GaGe7B4Ir21Pt3 (Pmc21), (100) slab / ML-DFT (r2SCAN) / ΔE_H* (r2SCAN) -0.7 eV
SrTiSb2 (R-3m), (10-14) slab / ML-DFT (r2SCAN) / ΔE_N* (r2SCAN) 0.0 eV
BaB2H2 (I4/mmm), (001) slab / ML-DFT (r2SCAN) / ΔE_H* (r2SCAN) -0.2 eV
CaIr5Si2 (Immm), (103) slab / an ML model of the study of adsorption in HSE06 (starting from r2SCAN's structures) / HSE06 ΔE_ads(S) -2.3 eV
Ca3Ru2Ge2Si (Cmcm), (010) slab / ML-RPBE / RPBE Ead(OH) -1.4 eV
Ge5S4 (I4/m), (110) slab / ML-RPBE / RPBE Ead(COOH) 0.1 eV
zirconium diphosphide (Pnma), (010) slab / ML-BEEF-vdW, on RPBE's structures / ΔE_ads of N* (DFT, BEEF-vdW) 0.1 eV
CaNi6Ga6 (Immm), (017) slab / ML-DFT (r2SCAN) / ΔE_O* (r2SCAN) -0.8 eV
ThYTi2C4 (R3m), (11-20) slab / ML-BEEF-vdW, on RPBE's structures / ΔE_ads of O* (DFT, BEEF-vdW) -2.5 eV
KScTe2 (R-3m), (10-14) slab / an ML model of the study of adsorption in HSE06+D4 (starting from r2SCAN's structures) / energy of adsorption of OH from the D4-corrected HSE06 hybrid functional 0.4 eV
Tm5Rh4Ge10 (P4/mbm), (401) slab / ML-DFT (r2SCAN) / ΔE_N* (r2SCAN) -0.8 eV
eta-Nb4Ni2C, (100) slab / an ML model of the study of adsorption in HSE06+D4 (starting from r2SCAN's structures) / fluorine adsorption energy E_ads at the HSE06-D4 level -2.5 eV
Rb3GeSe3 (P21/c), (010) slab / ML-DFT (r2SCAN) / DFT-r2SCAN CO adsorption energy -0.3 eV
Ir2CoPt (Fm-3m), (331) surface / ML-DFT (r2SCAN) / ΔE_H* (r2SCAN) -0.6 eV
YCo2Ge2 (I4/mmm), (001) slab / an ML model of the study of adsorption in HSE06 (starting from r2SCAN's structures) / HSE06 ΔE_ads(F) -2.2 eV
AlMo4O8 (P-4m2), (113) slab / an ML model of the study of adsorption in HSE06 (starting from r2SCAN's structures) / adsorption energy E_ads of OH calculated with the HSE06 hybrid functional -1.2 eV